A machine-learned model estimated all of the following values to approximate the stated functional; they are not calculations or measurements. Some random noise has been added.

[ML-DFT-HSE06] The binding energy of the complex for neutral defects (isolated defects minus complex) for the Zr<sub>i</sub>-Re<sub>Ge</sub> complex in zinc-blende SiGe (atomically ordered alloy) is 2.2 eV.
For Y on La's site next to interstitial Ag in hexagonal La2O3 (P-3m1), we find the ML-DFT-HSE06 binding energy E_b for neutral defects (energy cost of separating the pair) to be 0.3 eV.
In the case of the Yb (fcc)/SiGe(001) heterointerface hosting one scandium atom in an interstitial position (remark: an idealized interface), the best-site segregation energy (interface minus semiconductor interior) from ML-DFT-r2SCAN is about -1.0 eV.
For a nearest-neighbor $\mathrm{S_{Si}}$–$\mathrm{Se_{Si}}$ pair in diamond cubic Si, we find the ML-DFT-HSE06 binding energy (positive if they attract) (between neutral defects) to be 2.1 eV.
